Surrogate-model predictions

With ML-predicted HSE06, we obtain for the -3 state of Cu_Zn + V_Zn complex in wurtzite ZnO a diffusion barrier of 1.42 eV. With ML-estimated r2SCAN, we obtain for Ag_int, q = +2 in ZrO2 (space group P42/nmc) (tetragonal) a hopping barrier for long-range diffusion of 1.95 eV. With ML-r2SCAN, we obtain for the -1 state of Nb on B moving with a neighbouring V_B in zinc-blende BAs a rate-limiting migration barrier of 3.84 eV. With ML-r2SCAN, we obtain for tantalum migration by the vacancy mechanism in BeO (space group P63mc) (wurtzite, on Be's site, paired with a vacancy of Be, charge +1) a migration barrier of 2.74 eV. With ML-r2SCAN, we obtain for Te on the O site paired with a O vacancy with charge +2 in HfO2 (space group P21/c) (monoclinic) a migration barrier of 2.96 eV. With estimated HSE06, we obtain for substitutional boron on the gallium sublattice paired with antimony at a gallium site in hexagonal GaN a binding energy of the neutral pair of 0.23 eV. With ML-HSE06, we obtain for Hf replacing a Zr atom beside a Ca_Zr substitution in zircon, ZrSiO4 a charge-conserving binding energy for Ca_Zr(+1) + Hf_Zr(0) → Ca_Zr–Hf_Zr(+1) of 0.09 eV. Calculations on a nearest-neighbor pair of Sn replacing an In atom and Ba on the Ga site in InGaZnO4 (space group P2/m) (an ordered alloy) with estimated HSE06 yield a complex binding energy for total charge 0 of 0.37 eV. With ML-predicted HSE06, we obtain for P on C's site next to interstitial H in diamond (remark: shallow levels aren't counted) a +1/0 charge-state transition energy above the VBM of 2.22 eV. Calculations on Mg(i) [+2] in SiC (space group F-43m) (3C) with ML-predicted HSE06 yield a migration barrier of 2.6 eV. With surrogate HSE06, we obtain for a single As atom replacing In paired with substitutional P on the In site at nearest-neighbour distance in zinc-blende InP a binding energy for As_In(0) + P_In(+2) → As_In–P_In(+2) of 0.53 eV. With surrogate r2SCAN, we obtain for interstitially diffusing Mo in charge state +1 in Ga2O3 (β-phase) an energy barrier for diffusion (excluding formation) of 0.8 eV. With ML-predicted HSE06, we obtain for Ge on the Y sublattice as a nearest neighbour of the Na interstitial in cubic Y2O3 (space group Ia-3) a neutral binding energy of 3.08 eV. With ML-predicted HSE06, we obtain for F at a site normally held by Ge with substitutional In on the Ge site as its nearest neighbour in germanium (remark: shallow levels aren't counted) a ε(+1/0) − E_V of 0.37 eV. With ML-HSE06, we obtain for the Pd interstitial [0] in rutile GeO2 a migration barrier of 0.35 eV. Calculations on a vacant S site directly beside substitutional F on the S site in zinc-blende ZnS with ML-predicted HSE06 (remark: shallow levels aren't counted) yield a ε(+3/+1) − E_V of 1.19 eV. With ML-r2SCAN, we obtain for the N_Si-V_Si pair in C54 TiSi2 a hopping barrier for long-range diffusion of 1.14 eV. Calculations on Cl on As's site next to Y on Ga's site in ZB GaAs with ML-predicted HSE06 yield a binding energy (attraction positive) for Cl_As(0) + Y_Ga(0) → Cl_As–Y_Ga(0) of 0.62 eV. Calculations on the Ga-on-Hf substitution in the first coordination shell of I occupying one O site in Hf0.5Zr0.5O2 in hafnia's polar orthorhombic form, with Hf and Zr in alternate (001) planes with estimated HSE06 yield a binding energy for all-neutral constituents of 5.63 eV. Calculations on B substituting Co and migrating via a Co vacancy in fluorite-type CoSi2 with ML-estimated r2SCAN yield a migration enthalpy of 2.48 eV. Calculations on P on Ge's site next to Sn on Si's site in zinc-blende SiGe (space group F-43m) (an ordered alloy) with ML-estimated HSE06 (remark: shallow levels aren't counted) yield a transition level above valence band (+1/0) of 1 eV. Calculations on iron at a silicon site next to zinc in place of one silicon atom in HfSiO4 (space group I41/amd) with estimated HSE06 (remark: shallow levels aren't counted) yield a position of the -1/-2 level above the VBM of 2 eV. With estimated HSE06, we obtain for Sb on Al's site next to a vacancy of Al in α-Al2O3 a binding energy for all-neutral constituents of 8.47 eV. With ML-HSE06, we obtain for the Sr_La-K_i complex in A-type La2O3 a fixed-charge binding energy (q = 0) of 0.33 eV.